Estimated by a model fitted to DFT

{"compound": "orthorhombic PtGe(001)/orthorhombic MgGeN₂(010) junction", "method": "surrogate r2SCAN+rVV10", "remark": "this method failed a lab check: work of separation", "work of separation W_sep [J/m^2]": 2.15}
{"compound": "α-W(100)/cubic CsPbCl₃(100) junction", "method": "surrogate r2SCAN+rVV10", "remark": "this method failed a lab check: work of separation", "work of separation W_sep [J/m^2]": 1.62}
{"compound": "P4/mmm NbRu(110) on P63/mmc WSe2(0001)", "method": "surrogate r2SCAN+rVV10", "remark": "this method failed a lab check: work of separation", "work of separation W_sep [J/m^2]": 1.17}
{"compound": "cubic ScPt₃(111)/delafossite PtCoO₂(0001) junction", "method": "surrogate r2SCAN+rVV10", "work of separation W_sep [J/m^2]": 5.44}
{"compound": "cubic CoGa(110)/orthorhombic Sn₂S₃(001) junction", "method": "surrogate r2SCAN+rVV10", "remark": "this method failed a lab check: work of separation", "work of separation W_sep [J/m^2]": 0.72}
{"compound": "PbWO₄(001) (scheelite structure)–Os(0001) interface", "method": "surrogate r2SCAN+rVV10", "remark": "this method failed a lab check: a work of adhesion's change between two substrates", "work of separation W_sep [J/m^2]": 1.11}
{"compound": "hcp Lu(101̄1)/orthorhombic Cu₃Sn(100) junction", "method": "surrogate r2SCAN+rVV10", "work of separation W_sep [J/m^2]": 2.9}
{"compound": "I41/amd Mo2N(101) on P63/mmc InGaO3(0001)", "method": "surrogate r2SCAN+rVV10", "remark": "this method failed a lab check: work of separation", "work of separation W_sep [J/m^2]": 2.55}
{"compound": "ZnTiO₃(0001) (ilmenite structure)–Cu(001) interface", "method": "surrogate r2SCAN+rVV10", "remark": "this method failed a lab check: a work of adhesion's change between two substrates", "work of separation W_sep [J/m^2]": 1.26}
{"compound": "tetragonal MnGa(001)/tetragonal SnF₄(001) junction", "method": "surrogate r2SCAN+rVV10", "remark": "this method failed a lab check: work of separation", "work of separation W_sep [J/m^2]": 1.42}
{"compound": "orthorhombic Nb₃B₄(001)/hexagonal Tm(0001) junction", "method": "surrogate r2SCAN+rVV10", "work of separation W_sep [J/m^2]": 3.64}
{"compound": "oP₁₀-CrB₄(101)/zinc-blende BeTe(100) junction", "method": "surrogate r2SCAN+rVV10", "remark": "this method failed a lab check: work of separation", "work of separation W_sep [J/m^2]": 1.57}
{"compound": "hexagonal SrAg₅(0001)/hexagonal Ta₅N₆(0001) junction", "method": "surrogate r2SCAN+rVV10", "work of separation W_sep [J/m^2]": 1.96}
{"compound": "B2 ErMg(111)/hexagonal K₃Bi(0001) junction", "method": "surrogate r2SCAN+rVV10", "remark": "this method failed a lab check: work of separation", "work of separation W_sep [J/m^2]": 0.77}
{"compound": "orthorhombic CaAg(010)/tetragonal BaTe₃(101) junction", "method": "surrogate r2SCAN+rVV10", "remark": "this method failed a lab check: work of separation", "work of separation W_sep [J/m^2]": 2.13}
{"compound": "orthorhombic Hf₃AlN(001)/CsCl-type ThTe(110) junction", "method": "surrogate r2SCAN+rVV10", "work of separation W_sep [J/m^2]": 2.08}
{"compound": "L21 Co₂FeAl(110)/orthorhombic LaRh(010) junction", "method": "surrogate r2SCAN+rVV10", "work of separation W_sep [J/m^2]": 2.59}
{"compound": "cubic Sc₃InN(110)/orthorhombic BaAg₂(011) junction", "method": "surrogate r2SCAN+rVV10", "work of separation W_sep [J/m^2]": 1.62}
{"compound": "cubic BaNbO₃(100)/cubic ScPt(111) junction", "method": "surrogate r2SCAN+rVV10", "work of separation W_sep [J/m^2]": 2.31}
{"compound": "tetragonal Nb₅Te₄(110)/hexagonal Mg(101̄0) junction", "method": "surrogate r2SCAN+rVV10", "work of separation W_sep [J/m^2]": 0.79}
{"compound": "MgO(001) (rock salt structure)–La(001) interface", "method": "surrogate r2SCAN+rVV10", "remark": "this method failed a lab check: a work of adhesion's change between two substrates", "work of separation W_sep [J/m^2]": 0.47}
{"compound": "SnO(001) (litharge structure)–CuPd(110) interface", "method": "surrogate r2SCAN+rVV10", "remark": "this method failed a lab check: a work of adhesion's change between two substrates", "work of separation W_sep [J/m^2]": 1.81}
{"compound": "Ti₅Si₃(101̄0) (Mn5Si3 structure)–Al₃Sc(111) interface", "method": "surrogate r2SCAN+rVV10", "remark": "this method has passed no lab check, and failed one on pairs that react", "work of separation W_sep [J/m^2]": 2.75}
{"compound": "NaTl-type LiGa(110)/bcc V(100) junction", "method": "surrogate r2SCAN+rVV10", "work of separation W_sep [J/m^2]": 2.47}
{"compound": "P43212 SiO2(100) on P-3m1 Ag2BaS2(0001)", "method": "surrogate r2SCAN+rVV10", "work of separation W_sep [J/m^2]": 1.24}
{"compound": "monoclinic TaAs₂(201̄)/NaCl-type NaH(100) junction", "method": "surrogate r2SCAN+rVV10", "remark": "this method failed a lab check: work of separation", "work of separation W_sep [J/m^2]": 0.48}
{"compound": "orthorhombic PtGe(101)/orthorhombic Ag₂BaSnS₄(100) junction", "method": "surrogate r2SCAN+rVV10", "remark": "this method failed a lab check: work of separation", "work of separation W_sep [J/m^2]": 1.03}
{"compound": "cubic Li₃Sb(100)/orthorhombic GeSe(100) junction", "method": "surrogate r2SCAN+rVV10", "work of separation W_sep [J/m^2]": 0.74}
{"compound": "tetragonal Ir₃Si(001)/kesterite Cu₂ZnSnS₄(100) junction", "method": "surrogate r2SCAN+rVV10", "remark": "this method failed a lab check: work of separation", "work of separation W_sep [J/m^2]": 2.73}
{"compound": "CrB-type NiB(010)/cubic K₂O(111) junction", "method": "surrogate r2SCAN+rVV10", "remark": "this method failed a lab check: work of separation", "work of separation W_sep [J/m^2]": 0.57}
{"compound": "Pm-3n V3Sn(100) on R-3m Al4C3(0001)", "method": "surrogate r2SCAN+rVV10", "remark": "this method failed a lab check: work of separation", "work of separation W_sep [J/m^2]": 1.89}
{"compound": "orthorhombic GeS(100)/rhombohedral MgCN₂(112̄0) junction", "method": "surrogate r2SCAN+rVV10", "work of separation W_sep [J/m^2]": 0.39}